Surrogate-model predictions

Within ML-estimated hybrid DFT (HSE06), a lithium-for-hafnium substitution adjacent to copper at an interstitial site (Li_Hf–Cu_i) in monoclinic HfO2 is found to have an association energy ((Li_Hf–Cu_i)^{2-} formed from Li_Hf^{3-} + Cu_i^{1+}, isolated defects minus complex) of 1.91 eV. A magnesium-for-gallium substitution adjacent to nitrogen at an interstitial site (Mg_Ga–N_i) in zinc blende GaAs was studied in estimated hybrid DFT (HSE06), where its association energy ((Mg_Ga–N_i)^{0} formed from Mg_Ga^{1-} + N_i^{1+}, isolated defects minus complex) equals 0.79 eV. Within estimated hybrid DFT (HSE06), a beryllium-for-carbon substitution adjacent to fluorine at an interstitial site (Be_C–F_i) in 4H-SiC is found to have an association energy ((Be_C–F_i)^{1-} formed from Be_C^{0} + F_i^{1-}, isolated defects minus complex) of 2.43 eV. Within surrogate hybrid DFT (HSE06), C on O's site next to Ga on Sc's site in cubic Sc2O3 (Ia-3) is found to have an association energy (EF at midgap, isolated defects minus complex) of 1.72 eV. Within ML-estimated hybrid DFT (HSE06), Br on O's site next to P on Si's site in ZrSiO4 (I41/amd) is found to have an association energy ((Br_O–P_Si)^{0} formed from Br_O^{1-} + P_Si^{1+}, isolated defects minus complex) of 1.47 eV. Within surrogate hybrid DFT (HSE06), C on Ga's site next to Y on Ga's site in wurtzite GaN (P63mc) is found to have an association energy ((C_Ga–Y_Ga)^{2+} formed from C_Ga^{2+} + Y_Ga^{0}, isolated defects minus complex) of 0.79 eV. Al on Ga's site next to Si on O's site in β-Ga2O3 (C2/m) was studied in ML-estimated hybrid DFT (HSE06), where its association energy (neutral pair from neutral constituents, isolated defects minus complex) equals -0.24 eV. Within ML-hybrid DFT (HSE06), a fluorine-for-oxygen substitution adjacent to hydrogen at an interstitial site (F_O–H_i) in copper oxide (Cu2O) (Pn-3m, no. 224) is found to have an association energy (neutral pair from neutral constituents, isolated defects minus complex) of 0.99 eV. Within ML-estimated hybrid DFT (HSE06), an aluminum-for-zirconium substitution adjacent to an arsenic-for-oxygen substitution (Al_Zr–As_O) in monoclinic ZrO2 (P2_1/c, no. 14) is found to have an association energy (neutral pair from neutral constituents, isolated defects minus complex) of 3.24 eV. Within ML-estimated hybrid DFT (HSE06), a lithium-for-aluminum substitution adjacent to interstitial oxygen (Li_Al–O_i) in alpha-Al2O3 (R-3c, no. 167) is found to have an association energy (EF at the VBM, isolated defects minus complex) of 1.14 eV. Within ML-predicted hybrid DFT (HSE06), a carbon-for-sulfur substitution adjacent to a germanium-for-molybdenum substitution (C_S–Ge_Mo) in 2H-MoS2 (P6_3/mmc, no. 194) is found to have an association energy (neutral pair from neutral constituents, isolated defects minus complex) of 0.34 eV. Within ML-predicted hybrid DFT (HSE06), Cu on In's site next to S on O's site in bixbyite In2O3 (Ia-3) is found to have an association energy (neutral pair from neutral constituents, isolated defects minus complex) of 2.69 eV.